Estimated by a model fitted to DFT

Crystal	Method	Remark	Work of separation [J/m²]
Pna21 MgGeN2(100) on Pnma Ca2GeO4(100)	estimated r2SCAN+rVV10	-	1.86
rhombohedral GeTe(11-20) with a CsCl-type TiRe(111) overlayer	estimated r2SCAN+rVV10	this method failed a lab check: work of separation	3.3
M'-type GdTaO₄(010) with an α-Ta(110) overlayer	estimated r2SCAN+rVV10	this method failed a lab check: work of separation	1.88
rhombohedral Tl₂O(0001) with a trigonal Nd₂O₂Se(0001) overlayer	estimated r2SCAN+rVV10	-	0.5
Li(110)/Pd₂Si(10−11)	estimated r2SCAN+rVV10	this method has passed no lab check, and failed one on pairs that react	2.3
hexagonal NbN(10-11) with a cubic NdSe(100) overlayer	estimated r2SCAN+rVV10	-	2.07
tetragonal Ni₂B(211) with a L12 Ni₃Si(110) overlayer	estimated r2SCAN+rVV10	-	4.4
orthorhombic HfTe₅(010) with an α-Al(110) overlayer	estimated r2SCAN+rVV10	-	0.49
hexagonal YCuO₂(11-20) with a cubic YH₂(111) overlayer	estimated r2SCAN+rVV10	this method failed a lab check: work of separation	1.25
tetragonal Zr₂Ni(101) with a body-centered cubic Nb(100) overlayer	estimated r2SCAN+rVV10	-	3.85
Fd-3m Bi2Ir2O7(100) on Fm-3m TaN(100)	estimated r2SCAN+rVV10	-	2.16
orthorhombic Ca₃SiO(110) with a trigonal Co₂AlSi₂(0001) overlayer	estimated r2SCAN+rVV10	this method failed a lab check: work of separation	1.95
hexagonal Ta₅N₆(10-10) with a tetragonal CoSn₂(101) overlayer	estimated r2SCAN+rVV10	-	2.63
cubic KBr(100) with a cubic LaSb(100) overlayer	estimated r2SCAN+rVV10	this method failed a lab check: work of separation	0.55
P21/m MoTe2(001) on Fm-3m LaSe(100)	estimated r2SCAN+rVV10	-	1.11
Ca(001)/MoB₂(10−14)	estimated r2SCAN+rVV10	this method has passed no lab check, and failed one on pairs that react	2.33
CuZn(110)/ZrSi(111)	estimated r2SCAN+rVV10	this method has passed no lab check, and failed one on pairs that react	2.68
Cd(0001) on SiC(10−10) (4H structure)	estimated r2SCAN+rVV10	this method failed its lab check	1.75
zircon-type ZrSiO₄(110) with a rhombohedral ZnCO₃(10-14) overlayer	estimated r2SCAN+rVV10	-	0.62
rhombohedral NaLuS₂(0001) with a tetragonal Bi₂O₂Te(112) overlayer	estimated r2SCAN+rVV10	-	0.77
Co(0001)/β-gallia-structured Ga₂O₃(010)	estimated r2SCAN+rVV10	this method failed a lab check: a work of adhesion's change between two substrates	2.11
cubic NaBr(110) with a cubic BaSnO₃(110) overlayer	estimated r2SCAN+rVV10	-	0.97
Fddd TiSi2(010) on Cmcm BaPdS2(110)	estimated r2SCAN+rVV10	this method failed a lab check: work of separation	1.13
P63/mmc Mo2GaC(0001) on I-42d CuInS2(110)	estimated r2SCAN+rVV10	this method failed a lab check: work of separation	2.96